# Machine-learning estimates for possibly hypothetical materials (not calculations)

| formula | theory | result |
|---|---|---|
| CsCl (100) deposited on ZnO2H2 (101) | ML-r2SCAN+rVV10 with HSE06 band edges | VBO (CsCl − ZnO2H2) 0.0 eV |
| Cs2PtCl6 (110) deposited on ZnSnAs2 (110) | ML-r2SCAN+rVV10 with HSE06 band edges | VBO (Cs2PtCl6 − ZnSnAs2) -2.3 eV |
| OsSi (110) deposited on MgGeO3 (110) | ML-r2SCAN+rVV10 with HSE06 band edges | VBO (OsSi − MgGeO3) 3.9 eV |
| R-3m CdCl2(0001) on Fm-3m SrF2(110), fit 2 | ML-r2SCAN+rVV10 with HSE06 band edges | VBO (CdCl2 − SrF2) -0.2 eV |